Surrogate-model predictions

Crystal, Method, Remark, Ideal work of separation [J m⁻²]
Nb(100) (Im-3m)/CaCN2(11-20) (R-3m), ML-r2SCAN+rVV10, this method failed a lab check: work of separation, 1.48
NiB(010) (Cmcm)/Sr3Ti2O7(001) (I4/mmm), ML-r2SCAN+rVV10, this method failed a lab check: work of separation, 0.75